ZnGeAs$_2$ [I$\bar{4}$2d], aluminum on the zinc site ($\mathrm{Al_{Zn}}$) by ML-r²SCAN with HSE06 band edges (remark: further charges may be stable) → ε(+1/0) − E$_v$ 1.07 eV
RbSmSiS$_4$ [P2$_1$2$_1$2$_1$], sulfur vacancy ($\mathrm{V_{S}}$) by ML-HSE06 (remark: further charges may be stable; 4f levels left out) → ε(+1/0) − E$_v$ 1.57 eV
PtGe$_3$P$_2$ [P1], phosphorus vacancy ($\mathrm{V_{P}}$) by ML-HSE06 (remark: further charges may be stable) → ε(+1/0) − E$_v$ 0.15 eV
Ca$_4$SiN$_4$ [P2$_1$/c], samarium on the calcium site ($\mathrm{Sm_{Ca}}$) by ML-r²SCAN with HSE06 band edges (remark: further charges may be stable; 4f levels left out) → ε(+1/0) − E$_v$ 2.39 eV